Surrogate-model predictions

Compound & Theory & Remark & Work of separation [J/m²] \\
\hline
cubic Pb(110) grown on cubic NaI(110) & ML-r2SCAN+rVV10 & this method failed a lab check: work of separation & 0.27 \\
cubic LiI(100) grown on trigonal La2O2Se(0001) & ML-r2SCAN+rVV10 & - & 0.5 \\
rhombohedral SrSn2As2(0001) grown on hexagonal Y5Si3(0001) & ML-r2SCAN+rVV10 & - & 1.6 \\
hexagonal MoTe2(0001) grown on orthorhombic PtF4(010) & ML-r2SCAN+rVV10 & - & 0.57 \\
Cmcm YGe(001) on F-43m ZnSe(110) & ML-r2SCAN+rVV10 & this method failed a lab check: work of separation & 0.93 \\
tetragonal Pt2Si(100) grown on orthorhombic SrSn(001) & ML-r2SCAN+rVV10 & - & 1.98 \\
hexagonal YCu5(0001) grown on tetragonal Nb5Si3(110) & ML-r2SCAN+rVV10 & - & 3.49 \\
orthorhombic PdSi(011) grown on monoclinic Cu6Sn5(001) & ML-r2SCAN+rVV10 & - & 2.07 \\
rhombohedral Bi(0001) grown on hexagonal CdSe(11-20) & ML-r2SCAN+rVV10 & this method failed a lab check: work of separation & 0.3 \\
P42/mnm IrO2(100) on P-62m Pd2Ge(10-10) & ML-r2SCAN+rVV10 & - & 2.16 \\
Be(0001) bonded to V2C(110) & ML-r2SCAN+rVV10 & this method has passed no lab check, and failed one on pairs that react & 3.69 \\
cubic GaAs(110) grown on tetragonal Ba2CaWO6(101) & ML-r2SCAN+rVV10 & - & 0.51 \\
monoclinic LaVO4(010) grown on trigonal SnSe2(0001) & ML-r2SCAN+rVV10 & - & 0.24 \\
hexagonal Cd(10-10) grown on monoclinic Ni3Sn4(001) & ML-r2SCAN+rVV10 & - & 1.52 \\
cubic Fe(110) grown on cubic NaCl(100) & ML-r2SCAN+rVV10 & this method failed a lab check: work of separation & 0.31 \\
cubic ThO2(110) grown on cubic CaF2(110) & ML-r2SCAN+rVV10 & - & 1.97 \\
Al(111) on Al-ended Ta2AlC(0001) (211 MAX structure) & ML-r2SCAN+rVV10 & this method has passed no lab check, and failed one on pairs that react & 2.37 \\
RuAl(110) bonded to NbO(110) & ML-r2SCAN+rVV10 & this method has passed no lab check, and failed one on pairs that react & 3.44 \\
hexagonal Tc(0001) grown on cubic PbTe(100) & ML-r2SCAN+rVV10 & this method failed a lab check: work of separation & 1.98 \\
cubic Pd(111) grown on tetragonal TiSb2(101) & ML-r2SCAN+rVV10 & - & 3.23 \\
Fm-3m NdS(100) on Fm-3m Co2FeAl(111) & ML-r2SCAN+rVV10 & - & 2.15 \\
cubic LiAlSi(110) grown on tetragonal Cu2ZnSiTe4(110) & ML-r2SCAN+rVV10 & - & 0.87 \\
orthorhombic GdGaO3(001) grown on cubic AlP(110) & ML-r2SCAN+rVV10 & - & 2.07 \\
tetragonal Nb5Ge3(110) grown on cubic V3Ge(100) & ML-r2SCAN+rVV10 & - & 4.05 \\